# Surrogate-model predictions for real and hypothetical materials

ML-DFT (r2SCAN) gives melt-quenched amorphous Ca62La38 (remark: a learned potential made the glass) a density of 3.1 g/cm³.
ML-DFT (r2SCAN) gives amorphous Zr87Ta8Fe5 (remark: a learned potential made the glass) a density of 7.2 g/cm³.